Surrogate-model predictions for possibly hypothetical materials (not simulated directly)

ML-r2SCAN+rVV10 predicts that monolayer MoS2 on Ru(11-20) has a work per unit area to rigidly separate the interface of 2.33 J/m^2.

ML-HSE06 + SOC predicts that Al₀.₈₁₂₅Ga₀.₁₈₇₅As₀.₆₂₅Sb₀.₃₇₅/Zn₀.₃₇₅Mg₀.₆₂₅Se, coherently strained to (001)-oriented GaSb (remark: this method failed a lab check) has a VBO (first layer − the second layer) of 1.47 eV.

ML-r2SCAN+rVV10 gives rutile-type IrO₂(110) on a triclinic HfZrO₄(001) [baddeleyite (001)] substrate (remark: this method failed a lab check) a W_sep of 2.22 J/m^2.

ML-r²SCAN predicts that the (121) facet of Mo₂NpNaO₈ (I4̄) has a surface energy σ of 0.59 J/m^2.